These calculated values have been blurred a little, so none is exact.

For a system consisting of the tantalum–vacancy pair moving on the rhodium sublattice in Rh, the approximate r2SCAN activation energy for diffusion (Ea) is about 4.0 eV.
Applied to Sn in place of Al or Ga at the interface of Al0.25Ga0.75N on GaN(0001) (0.95×10¹⁴ per cm²), approximate r2SCAN gives the interfacial segregation energy relative to bulk Al0.25Ga0.75N as -0.1 eV.
Here the three-dimensional diffusion barrier (upper limit) for helium interstitial migration in θ-Al2O3 (q = 0) is given by approximate r2SCAN as about 2.45 eV.
Using approximate r²SCAN+rVV10 with HSE06 band edges, we find that the VBM of GeBi2Te4 relative to SbI3 for monolayer SbI3 stacked on monolayer GeBi2Te4 (remark: this method failed a lab check: barrier for holes) is about 0.81 eV.
The approximate HSE06 number for the migration barrier in the (0 0 1) plane of zinc interstitial migration in rhombohedral YOF (q = 0) is about 1.0 eV.
Note that the approximate HSE06 complex binding energy for EF at midgap (> 0 is attractive) for a substitutional indium dopant next to a substitutional sulfur dopant in Si is 2.37 eV.
Density functional theory with approximate PBE0 puts the complex binding energy for (Ge_Al-Ti_Al)^{-} formed from Ge_Al^{-} + Ti_Al^{0} (> 0 is attractive) for Ge on Al's site next to Ti on Al's site in wurtzite AlN (P63mc) at 0.73 eV.
